| crystal | space group | theory | phonon free energy at 50 K [meV atom⁻¹] |
|---|---|---|---|
| KGeON | Pca21 | ML-r2SCAN | 65.6 |
| Ca2NiTeO6 | I4/m | ML-r2SCAN | 65.1 |
| FeSiIr₁₅ | P-1 | ML-r2SCAN | 29.3 |
| Ba₂LaInS₅ | Cmc2₁ | ML-r2SCAN+rVV10 | 28.9 |
| MgB₂C₂ | Ibam | ML-r2SCAN | 123.9 |
| TcAlIrO₆ | P-31c | ML-r2SCAN+U | 79.9 |
| Sm₃OsO₇ | Cmcm | ML-r2SCAN | 59.2 |
| Cs₃BaSr₂Br₉ | P-3m1 | ML-r2SCAN+rVV10 | 11.2 |